Within ML-r2SCAN, TaNbVB2W [P3m1] is found to have a formation energy of -0.6 eV/atom.

Ti2Pd9Ge [P4/mmm] was studied in ML-r2SCAN, where its formation energy equals -0.6 eV/atom.

TiOBr [Pmmn] was studied in ML-r2SCAN+rVV10, where its formation energy equals -2.5 eV/atom.

orthorhombic Tc5Ge [No. 65] was studied in ML-revTPSS, where its formation energy equals 0.0 eV/atom.

Within ML-r2SCAN, rhombohedral K2Ag3S2I [No. 166] is found to have a formation energy of -0.8 eV/atom.

CsNaAg2Te2 [C2/m] was studied in ML-r2SCAN+rVV10, where its formation energy equals -0.7 eV/atom.

Within ML-PBEsol, cubic PtAl2 [No. 225] is found to have a formation energy of -0.9 eV/atom.

hexagonal YNbNi6 [No. 187] was studied in ML-PBEsol, where its formation energy equals -0.3 eV/atom.

Within ML-optB86b-vdW, orthorhombic GeMo2S5 [No. 42] is found to have a formation energy of -0.7 eV/atom.

Within ML-r2SCAN, orthorhombic FeSi2Ge [No. 63] is found to have a formation energy of 0.0 eV/atom.

monoclinic K2Mg(SCN)4·2H2O [No. 15] was studied in ML-r2SCAN+rVV10, where its formation energy equals -0.7 eV/atom.

Within ML-r2SCAN+U, monoclinic La3Fe2O10 [No. 12] is found to have a formation energy of -2.4 eV/atom.

Within ML-r2SCAN, tetragonal Au4GaIr3 [No. 139] is found to have a formation energy of 0.1 eV/atom.

Sn5P6 [C2/m] was studied in ML-HSE06, where its formation energy equals 0.0 eV/atom.

Within ML-r2SCAN+rVV10, hexagonal K2HfS2Cl [No. 194] is found to have a formation energy of -1.8 eV/atom.

monoclinic C17H14BFN2O2 [No. 14] was studied in ML-r2SCAN+rVV10, where its formation energy equals -0.3 eV/atom.